compound  theory  remark  threshold voltage shift ΔV<sub>th</sub> [V]
amorphous SiO<sub>2</sub>/HfO<sub>2</sub> stack with an oxide layer whose cations are 75% beryllium and 25% lutetium  ML-r²SCAN  a learned potential made the glass; this method failed a lab check; the HfO2 is largely crystalline  -0.034
amorphous SiO<sub>2</sub>/HfO<sub>2</sub> interface with 3.6×10¹⁴ zirconium atoms per cm² added as an oxide layer  ML-r²SCAN  a learned potential made the glass; this method failed a lab check; the HfO2 is largely crystalline  -0.091